Estimates, from a fitted model

Columns: ML-estimated thermionic work function [eV]; ML-estimated modulus of compression [GPa]; ML-estimated modulus of rigidity [GPa]
Al1.16Bi0.84N2: 4.66 126 78
Y0.65Eu0.35Pd3Se4: 4.88 92 26.6
CH5N2SnCl3: 5.00 11.2 6.0
MgNiS3O8: 5.61 51 33.1
V5S9: 5.59 64 35.6
Sr0.8Zn0.2Se: 3.97 48.1 25.9
LiDyS2: 4.65 51 31.8
BaAgSe0.97S0.03F: 4.59 52 25.8
HgGeSe2: 5.19 27.8 12.8
EuNi9P5: 4.43 162 65
trigonal ZrS0.3Se1.7 [P-3m1, no. 164]: 5.30 37.0 24.5
EuCd3: 3.68 43.0 22.2
TlBi0.9Sb0.1Te2: 4.77 34.5 19.6
Si0.05Ge0.95: 4.84 75 50
MgCl6: 5.84 10.1 5.8
Xe0.9Al0.1: 3.54 5.3 2.54
AlGeTe: 4.88 31.3 19.8
N16H15: 5.04 8.8 5.8
In0.6Cu1.4Se2.7: 5.25 51 16.8
Sn3Sb8Te6Se6S3: 5.13 37.2 18.2
rhombohedral Sr2AsI [R-3m, no. 166]: 3.54 29.5 18.7
RuSi2: 4.96 199 114
tetragonal MgY2Si2 [P4/mbm, no. 127]: 3.51 79 63
Bi1.26Sb0.74Te4Pb: 5.10 39.7 20.0